Machine-learning estimates, not calculations

* HfO2 [Pca21], Sr on Hf's site next to interstitial Li: estimated HSE06 E_bind (Sr_Hf′′ + Liᵢ• → (Sr_Hf–Liᵢ)′, energy cost of separating the pair) 0.57 eV
* 4H-SiC [P63mc], N on Si's site next to S on C's site: ML-estimated HSE06 E_bind (N_Si× + S_C•• → (N_Si–S_C)••, energy cost of separating the pair) 1.25 eV
* alpha-Al₂O₃, interstitial carbon neighboring sulfur substituting for oxygen: estimated HSE06 E_bind (S_O•• + Cᵢ•••• → (S_O–Cᵢ)••••••, energy cost of separating the pair) -1.7 eV
* diamond cubic Si [Fd-3m], Ag on Si's site next to interstitial Cr: surrogate HSE06 E_bind (Ag_Si× + Crᵢ• → (Ag_Si–Crᵢ)•, energy cost of separating the pair) 1.03 eV
* monoclinic ZrO₂, interstitial manganese neighboring an oxygen monovacancy: ML-predicted HSE06 E_bind (V_O× + Mnᵢ′ → (V_O–Mnᵢ)′, energy cost of separating the pair) 1.07 eV